Properties predicted by machine learning for possibly hypothetical materials.

| Crystal | Symmetry | System | Method | Remark | Result |
|---|---|---|---|---|---|
| orthorhombic Ag1 As1 O4 Sr1 | Cmcm, #63 | - | ML-r2SCAN shifted to the HSE06 gap | - | direct absorption at 589 nm 0.0 per μm |
| hexagonal S3 Tl2 | P6_1, #169 | - | ML-DFT (r2SCAN) | - | r2SCAN gap without the coupling 1.18 eV |
| V4Zn6Pd9Au7 | C2/m | - | ML-DFT (r2SCAN) | probably metallic, and in good metals electrons carry most of the heat | minimum lattice thermal conductivity 0.735 W/(m K) |
| triclinic F5 Fe1 La2 | P-1, #2 | - | ML-r2SCAN+U | - | electron density of states mass 6.9 m_e |
| rhombohedral O6 Sb1 V2 | R-3c, #167 | - | ML-r2SCAN+U | - | reflectance (dip in reflectance) 11.1 % |
| tetragonal Ba2 Fe1 O6 Pu1 | I4/mmm, #139 | - | ML-r2SCAN+U | - | hole density of states mass 4.7 m_e |
| cubic Ga1 Te3 Y4 | I-43m, #217 | - | ML-DFT (r2SCAN) | - | mean interband ε2 from 800 to 2500 nm 12.2 |
| hexagonal Cr1 Rh1 Si1 | P-62m, #189 | - | ML-DFT (r2SCAN) | - | log moment slope with log volume 0.67 |
| monoclinic Ga1 O2 P1 Sb1 | P2_1/m, #11 | - | ML-r2SCAN+rVV10 | - | interband ε2 (5 eV) 6.30 |
| Sr4La6Ga5O5 | P2 | - | ML-r2SCAN+rVV10 | - | highest plasma frequency 1.69 eV |
| monoclinic Nb2 O6 Pb1 | C2/m, #12 | at 300 K | ML-DFT (r2SCAN) | - | four phonon percent of heat carrying phonons scattering 12.1 |
| tetragonal Br5 Cs3 Mn1 | I4/mcm, #140 | - | ML-r2SCAN+U+rVV10 | - | vibrational free energy (50 K) 12.1 meV/atom |
| Mg8Cd23GeSe32 | P-42m | - | ML-HSEsol | - | predicted band gap with spin-orbit coupling 1.14 eV |
| orthorhombic In2 Ni9 Sb1 | Pmmm, #47 | - | ML-DFT (r2SCAN) | - | spin polarisation of current 23 % |
| Cs3VO3S | P21/m | - | ML-r2SCAN+rVV10 | - | electron density of states mass 6.8 m_e |
| tetragonal Ag1 Au1 Cd1 Si1 Te4 | I-4, #82 | substitutional Sr impurity at the Au site (Sr_Au) | ML-hybrid DFT (HSE06) | further charges may be stable | transition level below conduction band (+1/0) 0.00 eV |
| tetragonal As1 Bi1 Te1 | P4/nmm, #129 | - | ML-DFT (r2SCAN) | - | volume 29.6 Å³/atom |
| Ta(110) on V2C(110) (ζ-Fe2N structure) | - | - | ML-r2SCAN+rVV10 | this method failed a lab check | work of adhesion (at most twice the metal's surface energy) 4.88 J/m² |
| junction between GaAs and InxAl1−xP (x = 0.8125) grown on InP(001) | - | - | ML-HSE06 + SOC | - | predicted second layer's gap 1.68 eV |
| orthorhombic P2 Rb2 Se7 Y1 | Fdd2, #43 | - | ML-DFT (r2SCAN) | - | r2SCAN gap without the coupling 1.86 eV |
| triclinic Ga3 In1 O6 | P-1, #2 | substitutional Rh impurity at the In site (Rh_In) | ML-r2SCAN with HSE06 band edges | further charges may be stable | transition level below conduction band (+1/0) 2.23 eV |
| BiVN4 | P-3m1 | - | ML-DFT (r2SCAN) | - | interband ε2 (0.5 eV) 15.8 |
| orthorhombic S3 Tm2 | Cmc2_1, #36 | at 300 K | ML-r2SCAN+rVV10 | - | tunnelling percent of conductivity 4.7 |
| tetragonal Cd1 Ge1 Rb2 Te4 | I-42m, #121 | - | ML-r2SCAN+rVV10 and r2SCAN | - | largest clamped film e31f 0.129 C/m² |